Machine-learning estimates, not calculations

Q: What does surrogate r²SCAN+rVV10 give for trigonal SrMg2As2(0001) on orthorhombic barium metasilicate (001)?
A: The work of separation is 0.81 J/m².

Task: estimate the surrogate r²SCAN+rVV10 result for iridium(001) in contact with spinel-type zinc aluminate (001) (remark: this method failed a lab check: a work of adhesion's change between two substrates).
Answer: work of separation 1.24 J/m²

Task: estimate the surrogate r²SCAN+rVV10 result for rhombohedral KYS2(10-14) on cubic lithium zinc phosphide (110).
Answer: work of separation 0.8 J/m²

Q: What does surrogate r²SCAN+rVV10 give for tetragonal dimolybdenum boride (001) on rhombohedral sodium azide (01-12) (remark: this method failed a lab check: work of separation)?
A: The work of separation is 0.94 J/m².